Estimated by a model fitted to DFT

Formula; System; Theory; Complex binding energy for Na_Hf (q = -3) + Sn_Hf (q = -2) → (Na_Hf-Sn_Hf) (q = -5) (positive = bound) [eV]
baddeleyite-type hafnium oxide; tin-on-hafnium substitution neighboring a sodium-on-hafnium substitution (SnHf–NaHf); surrogate HSE06; -0.96